About these data: all values are estimated by a machine-learned model of the named method and are neither calculated nor measured. Some random noise has been added.

Modelling the Zn_Si substitutional defect in the interfacial region of Au/Si(111) (remark: an idealized interface) with ML-r²SCAN, one finds that the segregation energy per dopant atom is about -1.3 eV.
For the E_b (energy cost of separating the pair) for neutral defects of the complex formed by an interstitial vanadium atom and Nb substituting for Ge in zinc-blende Si0.5Ge0.5 (F-43m, an ordered alloy), ML-HSE yields about 1.4 eV.
ML-r²SCAN | Cu(001) on B-terminated aluminium diboride-structured TiB₂(0001) with chromium at a coverage of 2/3 ML between them (remark: not checked against measurements) | separation energy per unit area (after relaxation, impurity kept on the side that minimizes the energy) | 3.39 J/m2
Modelling vanadium at an interstitial site held at a vacancy with three In on neighbouring lattice sites in diamond cubic silicon (#227) with ML-HSE, one finds that the neutral-interstitial binding energy is about 1.4 eV.
With ML-HSE, the pair binding energy (positive = bound) for neutral defects for the Ca_Si–S_i pair in Si-I is about 2.61 eV.
ML-HSE predicts the association energy for neutral pair from neutral constituents (positive if bound) for the (Bᵢ–Pd_Ga) defect complex in zinc-blende gallium antimonide to be 1.3 eV.
The table lists the ML-HSE cluster binding energy (isolated neutral vacancy and dopants minus the neutral cluster) for a cluster of two S and one Te substituted next to a vacancy in diamond cubic Si (Fd-3m) as 8.80 eV.
Property: segregation energy (dopant energy at the best interface site minus that inside the semiconductor); system: a single vanadium interstitial at the plane of contact between La₃Sn₇ and SiGe(001) (remark: an idealized interface); ML-r²SCAN value: about -1.13 eV.
If you need the relaxed work of separation (cost per unit area of detaching the film, with the impurity on the more favourable face) for a film of Mo(110) on TiO2-terminated cubic perovskite-structured SrTiO₃(001) with carbon at 0.44 monolayer coverage at the interface (remark: not checked against measurements), ML-r²SCAN gives about 1.0 J/m2.
